Formula & Space group & Theory & Predicted direct band gap with SOC [eV] \\
\hline
RbC$_4$O$_3$N$_2$H$_4$Y & P-1 & ML-HSE06 & 5.0 \\
Ca2Sn7O16 & P-4b2 & ML-GW (G₀W₀@r2SCAN) & 4.3 \\